Estimates, from a fitted model

For each compound: ML-estimated forbidden gap [electron volts]; ML-estimated Debye temperature [K]; ML-estimated volume per atom V₀ [Å³]
Co0.84Cu0.16Fe2O4 = 1.74 509 10.51
Nd2.9La0.1Mg0.5SiS7 = 2.71 303 22.1
CdSi0.6Ge0.4As2 = 1.12 261 24.0
Dy2BaSe4 [Pnma, no. 62] = 2.20 223 28.5
BiRbC4O4N4 = 3.68 240 14.80
Tb2TeS2 [I4/mmm, no. 139] = 2.14 224 27.6
CaW0.8Mo0.2O4 = 4.39 346 12.99
ReTeSe = 0.80 244 22.5
Ba3BiP3S12 = 2.76 217 26.1
SnSe0.783Te0.087S0.1I0.03 = 0.79 188 27.7
Sr5P5Br3 = 1.57 251 28.0
CuBaCs2Br4Cl2 = 2.12 129 34.2
Bi0.8Sb1.2Te2S = 0.32 179 30.2
K5B19O31 = 6.60 455 11.54
PbAg2SeS2 = 0.98 146 24.5
Ca2Zn0.4Mg0.6N2 [I4/mmm, no. 139] = 1.94 473 16.37